ML-r2SCAN+rVV10 with HSE06 band edges gives Re (0001)/zircon-structured HfSiO<sub>4</sub> (100) an electron injection barrier of 2.75 eV.
ML-r2SCAN+rVV10 with HSE06 band edges predicts that Au (111)/GeO<sub>2</sub> (101) (rutile type) has an electron injection barrier of 0.58 eV.
ML-r2SCAN+rVV10 with HSE06 band edges predicts that Al (001)/zircon-structured ScPO<sub>4</sub> (100) has an electron injection barrier of 1.63 eV.
ML-r2SCAN+rVV10 with HSE06 band edges gives La (001)/orthorhombic perovskite-structured CaZrO<sub>3</sub> (001) an electron injection barrier of 0.74 eV.
ML-r2SCAN+rVV10 with HSE06 band edges predicts that Na(110) on Al2O3(11−20) (corundum structure) has an electron injection barrier of 2.29 eV.
ML-r2SCAN+rVV10 with HSE06 band edges predicts that Pd (001)/rutile-structured MgF<sub>2</sub> (110) has an electron injection barrier of 3.41 eV.
ML-r2SCAN+rVV10 with HSE06 band edges predicts that Cu3Au(111) on Sr-ended SrZrO3(101) (orthorhombic perovskite structure) has an electron injection barrier of 2.11 eV.
ML-r2SCAN+rVV10 with HSE06 band edges gives Ir (001)/scheelite-structured BaWO<sub>4</sub> (001) an electron injection barrier of 2.52 eV.